Output of a DFT surrogate for real and hypothetical materials.

At the ML-r2SCAN meta-GGA level, (Te0.77Si0.23)O2 glass (remark: a learned potential made the glass) shows a static dielectric constant of 17.

At the ML-r2SCAN meta-GGA level, the yttrium indium tin sulfide Y3In3SnS10 (space group P-1) shows a hole mass of 1.5 m_e.

According to ML-r2SCAN meta-GGA, V2Ni3Rh4 (space group C2/m) has a bulk modulus of 248 GPa.

At the ML-r²SCAN with HSE06's shift level, niobium-germanium-selenium glass (31 at.% Nb, 35 at.% Ge and 34 at.% Se) (remark: a learned potential made the glass; this method failed a lab check) shows a predicted Tauc gap of 1.7 eV.

According to ML-r²SCAN with HSE06 band edges, a Sr monovacancy in strontium germanide Sr3Ge4 (space group P6_3/m) (remark: further charges may be stable) has a transition level above valence band (0/-1) of 0.1 eV.

At the ML-r2SCAN meta-GGA level, the scandium rhodium sulfide ScRh4S8 (space group R-3m) shows an energy of formation of -0.8 eV/atom.

At the ML-r²SCAN+rVV10 level, the yttrium mercury selenide Y4HgSe2 (space group Cmcm) shows a shear modulus of 35 GPa.

According to an ML model of the study of a defect (r²SCAN, against HSE06's band edges, with one trapped carrier's self-interaction removed), Sr on the Ag site in Cs2K2NaAgBr6 (space group P-1) (remark: further charges may be stable) has a defect's formation energy in mid-gap, under the growth that favours it of 0.9 eV.